Machine-learning estimates for possibly hypothetical materials (not first-principles results).

When Pb2Sr2F7 (space group C2/m) is calculated with ML-r2SCAN shifted to the HSE06 gap, the estimated absorption onset relative to the band gap is 0.101 eV.
When C18H14V4O6Zn (space group P-1) is calculated with ML-r2SCAN+rVV10 shifted to the HSE06 gap, the estimated absorption onset relative to the band gap is 0.029 eV.
When Pb2TeF5Cl (space group I4mm) is calculated with ML-r2SCAN+rVV10 shifted to the HSE06 gap, the estimated absorption onset relative to the band gap is 0.266 eV.
We ran ML-r2SCAN shifted to the HSE06 gap on Fe2Mg2PSe3O (space group C2) and found that its estimated absorption onset relative to the band gap is 0.164 eV.
When Mg3PN (space group R-3c) is calculated with ML-r2SCAN shifted to the HSE06 gap, the estimated absorption onset relative to the band gap is 0.112 eV.
We ran ML-r2SCAN+rVV10 shifted to the HSE06 gap on C12H12Ag3N8 (space group P-1) and found that its estimated absorption onset relative to the band gap is 0.104 eV.
We ran ML-r2SCAN+rVV10 shifted to the HSE06 gap on Ba3Yb4H8PbBr8 (space group Imm2) and found that its estimated absorption onset relative to the band gap is 0.083 eV.
When VSrSb2AsO11 (space group P-1) is calculated with ML-r2SCAN shifted to the HSE06 gap, the estimated absorption onset relative to the band gap is 0.222 eV.